According to ML-r²SCAN, Ga4SiSe4 (1 0 0) [Pa-3] has a surface energy of 0.57 J/m². According to ML-r²SCAN, a (11-21) slab of NdMg35B72 (neodymium magnesium boride) [P6/mmm] has a surface energy of 1.95 J/m². At the ML-r2SCAN+rVV10 level, La2BN2As (3 1 0) [Cmc21] shows a surface energy of 1.03 J/m². At the ML-r²SCAN level, Ga4CdP4Se (0 0 1) [I-4m2] shows a surface energy of 0.90 J/m².